formula  symmetry  system  method  remark  result
Ca$_2$Ti$_4$ZnCo$_6$Si$_7$  Pmmn  -  ML-r2SCAN, quasi-harmonic to first order  -  average linear CTE at 300 K (r2SCAN) 9.6 10⁻⁶/K
CuAu(101)/S-terminated 211 MAX-structured Ti$_2$SC(0001)  -  -  ML-r2SCAN+rVV10  this method failed a lab check  separation work 1.58 J m-2
Zr-Al-Cu compound ZrAl$_9$Cu$_2$  P4/mmm  -  ML-r²SCAN  -  estimated bandgap 0.00 eV
BaFe$_2$Nb$_4$O$_{14}$ (barium iron niobium oxide)  P$\bar{1}$  (01$\bar{1}$) surface, from the bulk band edges  ML-HSE06  -  VBM depth below vacuum 8.63 eV
MoSSe monolayer (S side down) on a NbSe$_2$ electrode  -  -  ML-r2SCAN+rVV10  -  W$_{ad}$ (unrelaxed) 0.31 J m-2
Sc4TaNb3Ge4O24  P21/c  at 300 K  ML-r²SCAN  -  lattice thermal conductivity without isotope scattering 5.5 W m-1 K-1
TiCo$_2$–Si(110) interface  -  -  ML-r2SCAN with HSE06 band edges  this method failed a lab check  n-type barrier height 0.46 eV
Cu(111)/rock salt-structured NaF(001)  -  -  ML-r2SCAN+rVV10  this method failed a lab check  separation work 0.37 J m-2
Sc$_3$Tl$_3$GeSe$_8$  Cc  (22$\bar{3}$) surface, from the bulk band edges  ML-HSE06  -  VBM depth below vacuum 5.44 eV
SrSm$_2$MgO$_5$ (strontium samarium magnesium oxide)  Immm  -  ML-HSE06  -  electronic part of the relative permittivity (ε$_{el}$) 3.80
Ru2CuSn  Pm  -  ML-r²SCAN  -  intraband plasma frequency 4.45 eV
Nb2GaIrSb2  Pm  -  ML-r²SCAN  -  m$_h$* 0.63 m_0